Rough figures, taken from calculations and perturbed at random.

With the approximate DFT-r2SCAN functional, the solute segregation energy ΔE_seg referenced to a bulk-like site in Si for interstitial Li at the Si/Si0.75Ge0.25(001) interface (incorporated dose: 1.66x10^14 at/cm2) (remark: the alloy is an ordered stand-in) works out to -0.16 eV.
The approximate DFT-HSE06 result for the complex binding energy (positive if bound) for Fermi level at the host's own trapped hole's level of a vacancy of Ge next to a vacancy of O in α-quartz GeO2 (P3121) (remark: v_Ge–v_O can rearrange into a lower defect; v_Ge can rearrange into a lower defect) is about 0.70 eV.
As for P in place of Ge or Si at the interface of Si0.5Ge0.5 on Si(110) (0.6×10¹⁴ per cm²) (remark: the alloy is an ordered stand-in), the dopant energy at the interface relative to that in bulk Si0.5Ge0.5 with approximate DFT-r2SCAN comes out at 0.02 eV.
Evaluating the E_mig for 3D diffusion for Zn migration by the interstitial mechanism in AlAs (F-43m, zinc-blende, charge +2) with approximate DFT-r2SCAN gives about 0.5 eV.
System: interstitial Ni (Ni_i) diffusion in AlN (P6_3mc, wurtzite, doubly positive, unpaired electrons: 2); functional: approximate DFT-HSE06; migration energy in the (0 0 1) plane: about 1.3 eV.
Next is interstitial He (He_i) diffusion in Y3Al5O12 (Ia-3d, garnet, net charge 0), where approximate DFT-HSE06 puts the E_m along [1 -1 1] at 0.99 eV.
In approximate r2SCAN with HSE06 band edges, the Schottky barrier to the valence band associated with ZrSi/Si(001), with Be segregation (remark: this method failed its lab check) is 0.94 eV.
